amorphous SiO2/HfO2 with an oxide layer of 75% Y and 25% Nb was studied in ML-r2SCAN (remark: a learned potential made the glass; this method failed a lab check; the HfO2 is largely crystalline), where its ΔVT equals -0.28 V.
a-SiO2/a-HfO2 (Sm oxide layer, 3.6×10¹⁴ cations cm⁻²) was studied in ML-r2SCAN (remark: a learned potential made the glass; this method failed a lab check; the HfO2 is largely crystalline), where its ΔVT equals -0.49 V.
Within ML-r2SCAN, an amorphous SiO2–HfO2 dielectric stack incorporating a layer of Ge–Sm–O with cation fractions of 75% Ge and 25% Sm (remark: a learned potential made the glass; this method failed a lab check; the HfO2 is largely crystalline) is found to have a ΔVT of -0.17 V.
an amorphous SiO2–HfO2 dielectric stack incorporating a layer of Nb–Ra–O with cation fractions of 75% Nb and 25% Ra was studied in ML-r2SCAN (remark: a learned potential made the glass; this method failed a lab check; the HfO2 is largely crystalline), where its ΔVT equals -0.56 V.